Surrogate-model predictions

Calculations on As on Hf's site next to C on O's site in monoclinic HfO2 in P21/c with ML-estimated HSE06 (remark: shallow levels aren't counted) yield a transition level below conduction band (-1/-3) of 1.28 eV.